- BaLa2O4(001) (No. 12), from the bulk band edges: ML-DFT-HSE06 ionization energy 5.5 eV
- Bi3Ga5S12 (P4/mmm), (001) surface, from the bulk band edges: ML-DFT-r2SCAN ionization energy 5.7 eV
- Li2BeSiO4(11-20) (No. 185), from the bulk band edges: ML-DFT-HSE06 ionization energy 7.9 eV
- DyCuPu2O8(001) (No. 2), from the bulk band edges: ML-DFT-r2SCAN (remark: 4f levels left out) ionization energy 6.4 eV
- NbNiF6 (P-1), (101) surface, from the bulk band edges: ML-r2SCAN+U ionization energy 5.6 eV
- Na3AlSe3 (P21/c), (011) surface, from the bulk band edges: ML-DFT-HSE06 ionization energy 5.1 eV
- HgV2O6 (C2/m), (110) surface, from the bulk band edges: ML-DFT-HSE06 ionization energy 8.2 eV
- CaMgSiS4(101) (No. 62), from the bulk band edges: ML-DFT-r2SCAN ionization energy 6.3 eV
- Pd(SCN)2(100) (No. 2), from the bulk band edges: ML-DFT-HSE06 ionization energy 6.9 eV
- Ba4Mg3V2Cu3Se12(102) (No. 121), from the bulk band edges: ML-DFT-r2SCAN ionization energy 4.2 eV
- Li12Ca4Sc5F35(320) (No. 33), from the bulk band edges: ML-DFT-HSE06 ionization energy 10.1 eV
- Fe4OF7(20-1) (No. 8), from the bulk band edges: ML-DFT-r2SCAN ionization energy 5.4 eV
- SrCoGe2O6(110) (No. 15), from the bulk band edges: ML-DFT-HSE06 ionization energy 7.1 eV
- Ba24Zr5WO36(02-21) (No. 147), from the bulk band edges: ML-DFT-HSE06 ionization energy 2.0 eV
- C2H3CuN4Te (P21/c), (100) surface, from the bulk band edges: ML-r2SCAN+rVV10 ionization energy 4.0 eV
- Nd2Se3(101) (No. 62), from the bulk band edges: ML-DFT-r2SCAN (remark: 4f levels left out) ionization energy 5.4 eV
- KLi3PbO4 (P-1), (0001) surface, from the bulk band edges: ML-DFT-r2SCAN ionization energy 4.2 eV
- Bi2BeTa2O9(110) (No. 9), from the bulk band edges: ML-DFT-HSE06 ionization energy 7.5 eV
- Na2HfIn2Sn3S11 (P-1), (010) surface, from the bulk band edges: ML-DFT-HSE06 ionization energy 5.8 eV
- BaCo2(PO4)2(011) (No. 2), from the bulk band edges: ML-DFT-HSE06 ionization energy 7.0 eV
- K3PaNb2SiO11(01-12) (No. 164), from the bulk band edges: ML-DFT-HSE06 ionization energy 6.9 eV
- CsErSnS4 (P212121), (001) surface, from the bulk band edges: ML-DFT-HSE06 (remark: 4f levels left out) ionization energy 4.4 eV
- Zn2HfTiN4 (Pc), (111) surface, from the bulk band edges: ML-DFT-r2SCAN ionization energy 5.0 eV
- CoO (C2/c), (10-1) surface, from the bulk band edges: ML-r2SCAN+U ionization energy 4.8 eV